Rough figures, taken from calculations and perturbed at random

hafnium oxide (P2_1/c), interstitial vanadium diffusion, monoclinic, 2+ charge state, unpaired electrons: 3 by approximate HSE06 => migration energy along [1 0 1] 2.77 eV
rutile TiO2, mobile interstitial Fe in charge state +3, unpaired electrons: 3 by approximate HSE06 (remark: The test that the top is a first-order saddle didn't settle; If the spin changes on the way, to 5 unpaired electrons, the barrier in r2SCAN could be as low as 0.20 eV; In HSE06 the form with 5 unpaired electrons is 0.30 eV lower, and its own barrier is 0.24 eV) => migration barrier (along [0 0 1]) 0.89 eV
zinc-blende ZnS, interstitially diffusing Co in the +2 charge state, unpaired electrons: 3 by approximate r2SCAN => migration enthalpy (in all three dimensions) 0.61 eV
ZnSe, Cr interstitial in the +1 charge state, zinc-blende, unpaired electrons: 5 by approximate r2SCAN => migration barrier (in all three dimensions) 0.21 eV
β-Ga2O3, Ti interstitial, q = +4 by approximate HSE06 => migration barrier (along [0 0 1]) 0.91 eV
tetragonal TiSrO3, interstitial vanadium diffusion, 5+ charge state by approximate DFT-r2SCAN => migration barrier in all three dimensions 1.99 eV
Al2O3, interstitial C atom [-2], θ-phase by approximate r2SCAN => long-range migration barrier (along [0 1 0]) 1.06 eV
Sc2O3 (Ia-3), +4 state of Ge atom at an interstitial site, bixbyite by approximate r2SCAN => migration barrier (in all three dimensions) 1.97 eV
4H-SiC, interstitially diffusing Pd, q = 0 by approximate r2SCAN => rate-limiting migration barrier (within the (0 0 1) plane) 0.75 eV
GeO2 (P42/mnm), interstitial Ti diffusion, rutile, charge +4 by approximate HSE06 (remark: In r2SCAN a form with the displaced host atom further from the guest, or the host further rearranged, lies up to 0.3 eV below the lowest compact form) => migration energy (along [0 0 1]) 0.8 eV
bixbyite In2O3, interstitial Li atoms in the +1 charge state by approximate r2SCAN => migration barrier (in all three dimensions) 0.23 eV
GaAs, +2 state of interstitial Mn atoms, zinc-blende, unpaired electrons: 5 by approximate HSE06 => migration barrier (in all three dimensions) 0.76 eV
CdTe (F-43m), In migration by the interstitial mechanism, zinc-blende, charge +1 by approximate HSE06 => migration enthalpy (in all three dimensions) 0.98 eV
BN (P63/mmc), migration of interstitial tin, hexagonal, charge 0, unpaired electrons: 2 by approximate HSE06 => migration barrier (within the (0 0 1) plane) 0.34 eV
GaP, He(i) in the 0 charge state, zinc-blende by approximate r2SCAN => long-range migration barrier (in all three dimensions) 0.58 eV
ZnO (P63mc), interstitial Ni diffusion, wurtzite, charge +2, unpaired electrons: 2 by approximate r2SCAN => diffusion barrier (within the (0 0 1) plane) 1.25 eV
rock-salt TiC, Re_Ti–V_Ti pair by approximate r2SCAN (remark: The search reached its limit of time before it had tried every likely hop, so a lower path is likelier than usual; The C atoms round a vacancy of Ti can bond to each other in many ways, of which a search meets only some) => rate-limiting migration barrier (in all three dimensions) 4.84 eV
fcc Al, Pt on the Al site paired with a Al vacancy by approximate r2SCAN => migration enthalpy (in all three dimensions) 1.34 eV
GaSb (F-43m), Fe migration by the vacancy mechanism, zinc-blende, on Ga's site, paired with a vacancy of Ga, charge -3, unpaired electrons: 5 by approximate r2SCAN => migration barrier (in all three dimensions) 1.34 eV
wurtzite GaN, Ge_Ga + V_Ga complex [-2] by approximate HSE06 => diffusion barrier (within the (0 0 1) plane) 2.55 eV
Ge (Fd-3m), C migration by the vacancy mechanism, diamond-cubic, on Ge's site, paired with a vacancy of Ge, charge -2 by approximate HSE06 => migration energy (in all three dimensions) 2.34 eV
La2O3, Si on interstitial sites in charge state +4, hexagonal by approximate HSE06 (remark: The lowest form's or the saddle's largest moves, in the smaller cell and then in HSE06, add up to over 0.8 Å, so HSE06's value is less sure) => kinetic barrier to long-range diffusion (within the (0 0 1) plane) 2.24 eV
BeO (P63mc), N migration by the vacancy mechanism, wurtzite, on O's site, paired with a vacancy of O, charge -1 by approximate HSE06 (remark: At the highest saddle the closed shell isn't the lowest electronic state) => long-range migration barrier (within the (0 0 1) plane) 5.31 eV
SnO2 (P42/mnm), As migration by the interstitial mechanism, rutile, charge +3 by approximate r2SCAN (remark: r2SCAN's barrier changed by -0.36 eV from the smaller supercell to the larger, so it may not be converged in the cell's size) => migration energy (in all three dimensions) 1.71 eV